Surrogate-model predictions for known or invented materials (not first-principles results).

Compound & Symmetry & Case & Functional & Remark & Result \\
\hline
Rb4Ta3NbSi12O36 & R-3m & (10-14) surface & ML-RPBE & - & adsorption energy of N by RPBE 1.4 eV \\
a-Si0.82Nb0.18O2.09 & - & - & ML-DFT (r2SCAN) & a learned potential made the glass & static dielectric constant 5.0 \\
FNi2PS4Sn & P1 & - & ML-r2SCAN+rVV10 & - & estimated band gap 0.5 eV \\
interface between Ba3Si and a-HfO2 & - & - & ML-DFT (r2SCAN) & a learned potential made the glass; this method failed a lab check & effective work function 3.2 eV \\
Ag8Cd15In8S32Sn & P1 & (11-1) face & ML-DFT (r2SCAN) & - & surface energy 0.4 J/m2 \\
In2SnGeBr6 & R3 & - & ML-r2SCAN+rVV10 & - & mean electron effective mass 0.8 m_e \\
WP2/Ge(001) metal-semiconductor junction & - & - & ML-r2SCAN with HSE06 band edges & this method failed a lab check & electron barrier 0.6 eV \\
NaRb3S2 & Ibam & - & ML-r2SCAN+rVV10 & - & mean electron effective mass 0.3 m_e \\
interface between Mn3Pt and a-Al2O3 & - & - & ML-DFT (r2SCAN) & a learned potential made the glass; this method failed a lab check & effective work function 4.6 eV \\
cubic HoAs(100)/monoclinic ZrS3(001) interface & - & - & ML-r2SCAN+rVV10 & this method failed a lab check & work of separation 0.5 J/m² \\
amorphous Hf58Lu25Al9Zr8 oxide & - & - & ML-r2SCAN+rVV10 & a learned potential made the glass & formation energy -3.7 eV/atom \\
Fr4ZnI6 & Im-3m & - & ML-hybrid DFT (HSE06) & - & estimated band gap 3.5 eV \\
Hf3Ti2O10 & Pnma & - & ML-DFT (r2SCAN) & - & electronic permittivity 5.2 \\
LaSe/β-Ga2O3(-201) metal-semiconductor junction & - & - & ML-r2SCAN with HSE06 band edges & this method failed a lab check & electron barrier -0.1 eV \\
NbO5Ti2 & Cc & - & ML-r2SCAN+U+rVV10 & - & estimated band gap 0.5 eV \\
a-SiO2/(Ga,Lu)Ox/a-HfO2 (Ga:Lu = 75:25 in the interlayer) & - & - & ML-DFT (r2SCAN) & a learned potential made the glass; this method failed a lab check; the HfO2 is largely crystalline & threshold shift 0.03 V \\
amorphous Si47Cu39Al14 oxide & - & - & ML-DFT (r2SCAN) & a learned potential made the glass & static dielectric constant 6.6 \\
a-Si0.6Al0.38La0.02O1.8 & - & - & an ML model of a learned potential & - & density 2.5 g/cm³ \\
In0.5625Ga0.4375As0.3125Sb0.6875/In0.4375Al0.4375Ga0.125As0.8125Sb0.1875 interface grown on InP(001) & - & - & ML-HSE06 with spin–orbit coupling & this method failed a lab check & electron barrier from the first layer into the second 0.1 eV \\
a-Ge0.16Si0.49Te0.35 & - & - & ML-r2SCAN with HSE06's shift & a learned potential made the glass; this method failed a lab check & estimated Tauc gap 0.8 eV \\
Sm3(BO3)S3 & P-1 & neutral O vacancy, O-rich & ML-DFT (r2SCAN) & - & formation energy 6.1 eV \\
BaY2O4 (barium yttrium oxide) & Cmcm & Ba antisite on the Y site (BaY) & ML-hybrid DFT (HSE06) & further charges may be stable & transition level above valence band (0/-1) 0.8 eV \\
ML SnSe contacted by Zn(10-10) & - & - & ML-r2SCAN+rVV10 & - & unrelaxed work of separation 0.6 J/m² \\
a-Y0.62Hf0.38O1.69 & - & - & ML-r2SCAN+rVV10 & a learned potential made the glass & Young's modulus 125 GPa \\
MgCdSi2As4 & Pc & - & ML-r2SCANh & without LO-TO splitting & highest zone-center phonon frequency 409 cm-1 \\
BIr3Sc & Pm-3m & - & ML-r2SCAN+rVV10 & - & bulk modulus 264 GPa \\
Be4LiP3 & I4mm & (312) face & ML-r2SCAN+rVV10 & - & ionization energy 4.5 eV \\
W(110)/Ta2O5(100) interface & - & - & ML-r2SCAN+rVV10 with HSE06 band edges & - & electron barrier 1.1 eV \\
Zn2Si2SbAs3 & C2 & P on Si's site & ML-r2SCAN with HSE06 band edges & further charges may be stable & transition level above valence band (+1/0) 1.1 eV \\
cubic LaPd3(110)/cubic CsHgF3(100) interface & - & - & ML-r2SCAN+rVV10 with HSE06 band edges & this method failed a lab check & electron barrier -0.2 eV \\
In0.25Al0.75As0.4375P0.5625/In0.75Ga0.25As0.3125P0.6875 interface grown on GaAs0.7P0.3(110) & - & - & ML-HSE06 with spin–orbit coupling & this method failed a lab check & electron barrier from the first layer into the second -0.2 eV \\
LiN8Ti7 & Pmmm & (110) face & ML-RPBE & - & adsorption energy of H by RPBE 0.1 eV \\